formula & symmetry & theory & low-frequency dielectric constant \\
\hline
Er$_3$Sc$_5$S$_{12}$ & No. 11 & ML-HSE06 & 19.0 \\